# Output of a DFT surrogate for materials that may not exist (not calculations)

ML-r²SCAN predicts that a (001)-oriented Ag2Er3Ra2Se3I3F8 surface (C2/m) (from the bulk band edges) (remark: 4f levels left out) has a conduction band minimum below the vacuum level of 4.32 eV.